Properties predicted by machine learning for known or invented materials.

| formula | space group | system | theory | remark | result |
|---|---|---|---|---|---|
| CdGeAsP | Cc | substitutional vanadium on the Ge site | ML-r²SCAN with HSE06 band edges | further charges may be stable | transition level above valence band (+1/0) 0.10 eV |
| Ta$_3$O$_7$F | Cm | - | ML-r²SCAN | - | electronic permittivity 4.70 |
| MgHg$_4$S$_5$(11$\bar{2}$0) | R3m | from the bulk band edges | ML-r²SCAN+rVV10 | - | ionization potential 5.73 eV |
| Mg$_3$Al$_{14}$O$_{24}$ | Cm | substitutional Fe on the Al site, in the growth limit that most favours this defect | ML-r²SCAN with HSE06 band edges | further charges may be stable | formation energy with Fermi level in mid gap 0.50 eV |